Within ML-r²SCAN on a learned potential's paths, Tc_i migration in TbTc2 [P6/mmm, no. 191] (path: the easiest) is found to have a migration barrier of 0.49 eV. O vacancy (V_O) diffusion in Ca2Al2O5 [P-3m1, no. 164] (ion charge: -2, path: the easiest) was studied in ML-r²SCAN on a learned potential's paths, where its migration barrier equals 0.79 eV.